# Approximate values from a learned model (not calculations)

When FrRbSn2P2 (P21/m) is calculated with ML-r2SCAN meta-GGA, the crystal binding energy relative to isolated atoms is 2.87 eV atom⁻¹.
When the (10$\bar{1}$) facet of Ba$_2$Se$_4$Si (P2$_1$/m) (from the bulk band edges) is calculated with ML-r2SCAN+rVV10, the EA is 1.74 eV.
We ran ML-r2SCAN+rVV10 on CuNSr$_2$ (Cmcm) and found that its −ε$_1$/ε$_2$ at 633 nm is 0.04.
When BiIn$_3$Zr$_5$ (P6$_3$/mcm) is calculated with ML-r2SCAN meta-GGA, the visible light transmittance of a 10 nm film is 26.2 %.